Estimates, from a fitted model

For each compound: ML-estimated band-gap energy [electron-volts]; ML-estimated formation enthalpy [eV/atom]; ML-estimated thermal conductivity [W/(m K)]; ML-estimated volume per atom [Å³]
MnEu2Si2S6O 2.54 -1.72 1.4 22.4
OsP1.95Mg0.05 1.12 -0.54 18 14.62
HfBaSe3 1.36 -1.88 0.9 27.6
Cd6PS5Br [F-43m] 2.10 -0.70 1.2 24.6
GdO6Sr2Ta 4.66 -3.45 2.5 14.32
Fe2Na2GeO6 2.58 -1.89 4.1 12.89
Hg3S2H2 2.10 -0.08 0.70 19.44
Hg2NBr 2.08 -0.03 1.0 23.9
Ga9Zr2Se9I7 1.68 -0.87 1.4 29.8
EuNaPS4 2.36 -1.31 1.3 24.0
ScSr2AsO6 4.04 -3.02 4.7 12.17
Au6Cu3Te10Br 0.40 -0.10 0.60 25.6
Bi3In4O10 2.55 -1.57 2.2 13.97
Li2SiSrTe4 1.72 -0.99 1.1 29.2
MoScSr2O6 0.93 -3.08 3.5 12.86
GdAlS3 3.01 -1.85 1.3 20.4
Cs2Te3Mo3O16 3.22 -1.74 1.2 16.14
KCr0.99S0.01V2O7 1.89 -2.41 2.6 13.66
Sn2Ag2BaGeSe8 1.57 -0.65 0.33 27.3
Ho(HF)(BF4)2F 10.40 -3.23 1.8 12.39
CsZn0.4W1.6O6 3.65 -2.27 1.4 15.75
Zn3Cs2Te4 2.71 -0.86 0.76 34.4
W2Ho2S7 [Fd-3m] 0.76 -1.40 2.7 19.93
ErGeBi0.8Nd0.2O5 3.55 -2.53 1.5 13.76
Mg2NI [Pna21] 3.46 -1.01 3.6 19.79
ScClS 3.19 -2.31 5.2 23.2
Na4SnSe3.95Te0.05 2.13 -1.05 0.8 27.2
InCr4CsSe8 0.90 -0.82 1.4 23.2
Ta2K3GeS11 [Cc] 2.26 -1.01 1.0 25.0
Co0.25Ni0.75P2 [P21/c] 0.32 -0.44 10 13.78
BiFe2GdSe6 0.57 -0.79 1.0 23.7
GeAs2H16C6Br2 4.09 -0.14 1.5 12.31